Values estimated by a neural network for real and hypothetical materials (not simulated directly).

According to ML-DFT-r2SCAN, Mg3Bi2S2 (space group C2/m, monoclinic) has an elastic tensor component C66 of 15.4 GPa.